At the ML-r2SCAN level, La4Al3Fe2Ge12B2 (C2/m) shows an electron-phonon resistivity at 300 K of 94 μΩ cm.
According to ML-PBEsol, MoTcB4 (Pmmn) has an electron-phonon resistivity at 300 K of 10.9 μΩ cm.
According to ML-r2SCAN, Mg6ZrSc4Al5Pt (Pmc21) has an electron-phonon resistivity at 300 K of 53 μΩ cm.
At the ML-r2SCAN level, Ba2SbAs2 (R-3m) shows an electron-phonon resistivity at 300 K of 118 μΩ cm.
According to ML-r2SCAN, Ba2Ag17 (R-3m) has an electron-phonon resistivity at 300 K of 17.0 μΩ cm.
At the ML-PBEsol level, WGa2 (Fd-3m) shows an electron-phonon resistivity at 300 K of 40.8 μΩ cm.
According to ML-PBEsol, GaMoB2 (Amm2) has an electron-phonon resistivity at 300 K of 18.5 μΩ cm.
At the ML-PBEsol level, ZrTe (P63/mmc) shows an electron-phonon resistivity at 300 K of 48 μΩ cm.
According to ML-r2SCAN, Sc3TaC3 (Cmcm) has an electron-phonon resistivity at 300 K of 58 μΩ cm.
According to ML-PBEsol with spin–orbit coupling, YbPtAl (P-62m) has an electron-phonon resistivity at 300 K of 28.1 μΩ cm.
At the ML-r2SCAN level, Ca10Bi4O3 (I4/mmm) shows an electron-phonon resistivity at 300 K of 64 μΩ cm.
According to ML-r2SCAN, Zn2NiRu4Rh3Au2 (P21/m) has an electron-phonon resistivity at 300 K of 31.1 μΩ cm.
According to ML-r2SCAN, CaGa4 (I4/mmm) has an electron-phonon resistivity at 300 K of 21.9 μΩ cm.
At the ML-PBEsol with spin–orbit coupling level, AlGe4 (Pmm2) shows an electron-phonon resistivity at 300 K of 23.6 μΩ cm.
According to ML-r2SCAN, YbCdPb (P-62m) has an electron-phonon resistivity at 300 K of 71 μΩ cm.
According to ML-r2SCAN, Zr5Ge3 (I4/mcm) has an electron-phonon resistivity at 300 K of 66 μΩ cm.
At the ML-PBEsol level, YTaFeSi6 (Ama2) shows an electron-phonon resistivity at 300 K of 57 μΩ cm.
At the ML-PBEsol level, Zr4In4BrN7 (Pmmm) shows an electron-phonon resistivity at 300 K of 37.1 μΩ cm.
According to ML-r2SCAN, Sc10In8Fe15Co14Sn3 (Pmm2) has an electron-phonon resistivity at 300 K of 69 μΩ cm.
According to ML-r2SCAN, dihafnium sulfide (Fd-3m) has an electron-phonon resistivity at 300 K of 62 μΩ cm.
According to ML-r2SCAN, TiNbS (P4/nmm) has an electron-phonon resistivity at 300 K of 36.5 μΩ cm.
At the ML-r2SCAN level, Ti3GeN2 (P63/mmc) shows an electron-phonon resistivity at 300 K of 41.5 μΩ cm.
According to ML-PBEsol with spin–orbit coupling, Ti3VHg9 (P63/mmc) has an electron-phonon resistivity at 300 K of 100 μΩ cm.
According to ML-r2SCAN, Fe2PSe (R-3m) has an electron-phonon resistivity at 300 K of 57 μΩ cm.